Estimates, from a fitted model

# ML-estimated total thermal conductivity [W/m·K]; ML-estimated melting point [K]
P41 Nd2Si1.94Ge0.06O7, 1.27, 1785
potassium samarium bromide (KSm2Br7), 0.53, 883
cubic calcium gallium oxide (CaGa10O16) (Fd-3m), 4.72, 1840
K6Rb6La2Ti3O15, 0.97, 1325
ordered Eu2Sn0.75Si0.25, 0.83, 1414
AgPO2, 1.28, 846
Si3N3.6358F0.0742O0.22, 28.7, 2186
ytterbium iron oxide (Yb3Fe5O12), 5.2, 1924
potassium europium titanium oxide (KEuTi2O6), 3.18, 1874
CeAsS2O, 1.03, 1312
zinc niobium antimonide (ZnNbSb), 10.0, 1520
CaMgSi2B2O9, 4.47, 1611
KB2Sb7I2O14, 1.39, 1002
orthorhombic VBr2N (Pnma), 2.29, 591
cerium praseodymium iridium oxide (Ce3PrIr4O14), 3.31, 1849
Ni0.8Cu0.2, 139, 1521
Fe2Si2O7, 7.5, 1544
Rb2C7N10, 3.12, 476
europium manganese phosphide (EuMnP2), 3.21, 1548
Tl3SbO0.45S2.55, 0.376, 664
terbium scandium sulfide (TbScS3), 1.50, 1742
Ba(HS)2, 2.27, 825
rubidium germanide (Rb3Ge20), 7.5, 801
barium sodium iron arsenide (Ba0.76Na0.24Fe2As2), 2.13, 1493